Surrogate-model predictions

| formula | functional | remark | work of separation [J/m²] |
|---|---|---|---|
| YPt2(111) covered by Os(10-11) | ML-r²SCAN+rVV10 | - | 4.4 |
| FePd(001) covered by NbP(103) | ML-r²SCAN+rVV10 | - | 4.07 |
| NiAl(110)/α-silicon nitride-type Si3N4(0001) interface | ML-r²SCAN+rVV10 | this method failed its lab check | 1.82 |
| PbSe(100) covered by FeAl6(100) | ML-r²SCAN+rVV10 | this method failed a lab check: work of separation | 0.85 |